Estimates for ideal, clean interfaces

CoPt(001) on SrGa4(112)
functional: surrogate r²SCAN+rVV10
work of separation: 3.5 J/m²

Fm-3m Au(111) on P6/mmm YSi2(10-11)
functional: surrogate r²SCAN+rVV10
work of separation: 2.1 J/m²